Learned estimates of DFT results (not simulated directly).

Q: What does ML-r²SCAN+rVV10 give for 1L HfS$_2$ on a Re (10$\bar{1}$0) electrode?
A: The unrelaxed work of adhesion is 2.2 J m⁻².

Q: What does ML-r²SCAN+rVV10 give for 1L InSe on a TaN (100) electrode?
A: The unrelaxed work of adhesion is 2.6 J m⁻².